# Surrogate-model predictions for possibly hypothetical materials (not first-principles results)

Mg₃Be₃P₂N₆ (No. 33) | ML-r2SCAN+rVV10 | r2SCAN-BTE orientationally averaged lattice thermal conductivity at 300 K in the isotopically pure limit: 23.7 W/mK